Crystal & Symmetry & Method & Result \\
\hline
AlSc7O12 & C2/c & ML-r²SCAN & distance to the next valence band 0.003 eV \\
RuZr2Mg & P4mm & ML-r²SCAN & least unscreened plasma energy over polarisations 2.55 eV \\